Approximate values from a learned model (not first-principles results)

[ML-r²SCAN] Ag2Sn7NaSi6As4 in Cm, neutral Sn vacancy, Sn-rich: formation energy = 1.08 eV
[ML-r²SCAN] La12OCl34 (100) in P-1, from the bulk band edges: ionisation energy = 7.70 eV
[ML-r2SCAN+rVV10 with HSE06 band edges] MnAs (10-10) [P63/mmc]/Ag2GeO3 (011) [P212121] interface (remark: this method failed a lab check): n-type Schottky barrier height = -0.02 eV
[ML-r²SCAN] TiAlRbO4 (100) in Pna21: ionisation energy = 5.67 eV